# Values estimated by a neural network for possibly hypothetical materials

glassy B68C12N4H16 (at.%, density 2.025 g/cm³) was studied in ML-r2SCAN+rVV10 (remark: a learned potential made the glass), where its per-atom formation energy equals 0.12 eV per atom.